Estimates, from a fitted model

For each compound: ML-estimated band gap [electronvolts]; ML-estimated volume per atom [Å³]; ML-estimated optical dielectric constant; ML-estimated bulk modulus K [GPa]; ML-estimated thermal conductivity [W/(m K)]
YAgSe2, 1.9, 25, 7.2, 54, 1.00
Zn0.6Ni0.4GeN2 (Pna21), 2.7, 11.5, 5.2, 180, 11.3
C11Nb1.05H5.95, 2.0, 11.1, 4.17, 14, 4.66
Al0.05In0.95P, 1.5, 25, 9.2, 70, 19.3
CrS0.2O0.8I, 1.3, 22, 6.1, 28, 3.40
CaSrP2Ag2 (P-3m1), 1.1, 22, 11.3, 61, 1.97
Ga1.75Fe0.25O3, 3.5, 10.5, 3.86, 200, 6.7
Sr0.25Ca0.75GeO3, 4.8, 12.4, 3.37, 130, 2.36
SrRh2O4, 1.7, 11.6, 6.6, 170, 5.2
Cu2ZnSn0.98Ge0.02S4 (I-4), 1.5, 20, 7.3, 71, 4.42
AgCoO0.04S1.96, 1.0, 17.3, 10.5, 80, 2.86
Ge0.07Sn0.93S, 1.1, 24, 12.9, 34, 1.03
WS0.47Se1.53, 1.8, 19.7, 12.1, 54, 28.0
SbIn(SiTe3)2, 0.8, 31, 14.0, 31, 0.57
Zn3Si3Hg3P2O17, 4.1, 12.1, 3.17, 100, 1.63
RuAs0.9Bi0.1S, 1.0, 16.4, 17.6, 140, 9.3